lanthanum scandium gallium oxide La2ScGaO6 (space group P21/c), neutral missing oxygen atom, O-rich; ML-DFT (r2SCAN); ΔEf: 6.07 eV